Calculated results with some random noise added

[approximate r2SCAN] InGaZnO4, +4 state of interstitially diffusing Zr, ordered crystalline (remark: In r2SCAN a form with the displaced host atom further from the guest, or the host further rearranged, lies up to 0.9 eV below the lowest compact form): long-range migration barrier (along [0 1 0]) = 1.54 eV